Throughout this document, values are a machine-learned model's estimates of what the named functional would produce, not calculations or measurements. Some random noise has been added.

Density functional theory with estimated HSE06 hybrid DFT puts the interstitial trapping energy (energy before capture minus energy after, neutral charge states throughout) for a single Ti interstitial added to a cluster of four Sb substituted next to a vacancy in Si (silicon) at about 1.4 eV.
For a system consisting of P on Ge's site next to interstitial F in zinc-blende SiGe (F-43m, an ordered alloy), the estimated HSE06 hybrid DFT binding energy (positive if they attract) (between neutral defects) is 1.5 eV.
What does estimated HSE06 hybrid DFT give for the binding energy (positive if they attract) (between neutral defects) of Nb on Si's site next to interstitial N in zinc-blende SiGe (F-43m, an ordered alloy)? about 2.8 eV.
The complex binding energy (neutral defects, energy released on pairing) for Be on Si's site next to interstitial Zr in zinc-blende SiGe (F-43m, an ordered alloy), according to estimated HSE06 hybrid DFT, is about 2.2 eV.
The estimated HSE06 hybrid DFT number for the stepwise interstitial binding energy of the complex formed when the O interstitial joins a vacancy whose nearest neighbours include four C in diamond-cubic Ge (Fd-3m) (remark: all defects neutral) is 1.6 eV.
Q: What is the estimated HSE06 hybrid DFT binding energy of the complex (neutral defects, positive = bound) for the complex formed by Cl on a lattice site and the C interstitial in diamond-cubic germanium? A: 2.1 eV.
We consider the Fe_Si-H_i associate in Si, for which the estimated HSE06 hybrid DFT complex binding energy (isolated defects minus complex) for neutral pair from neutral constituents is about 2.52 eV.
For reference, the estimated HSE06 hybrid DFT binding energy (positive if they attract) (between neutral defects) for the cobalt–magnesium complex (Co_Si–Mg_Si) in Si-I is about 0.78 eV.
For the neutral-interstitial binding energy of the Hf_i defect attached to a vacancy whose nearest neighbours include one Se in diamond-cubic Ge (#227), estimated HSE06 hybrid DFT yields 2.7 eV.
The short answer is that the estimated HSE06 hybrid DFT binding energy (positive if they attract) (between neutral defects) for a Ruᵢ-Y_Ge pair in zinc-blende Si₀.₅Ge₀.₅ (ordered alloy) is 2.36 eV.
Estimated HSE06 hybrid DFT overall cluster binding energy (all species neutral, positive when more stable than the fully separated parts) for the dopant-decorated vacancy C2SiV in diamond-cubic Ge (Fd-3m): 0.2 eV.
Note on Ru on Ge's site next to Sc on Si's site in zinc-blende SiGe (F-43m, an ordered alloy): binding energy (positive if they attract) (between neutral defects) with estimated HSE06 hybrid DFT is 1.5 eV.
The estimated HSE06 hybrid DFT value of the E_b for neutral pair from neutral constituents (energy cost of separating the pair) for the O_{i}-Mo_{i} complex in diamond-cubic germanium (Fd-3m, cubic) is 0.8 eV.
The value we adopt for the estimated HSE06 hybrid DFT binding energy of the complex (positive means attraction) for neutral defects of Fe on Si's site next to Sc on Si's site in zinc-blende SiGe (F-43m, an ordered alloy) is 0.3 eV.
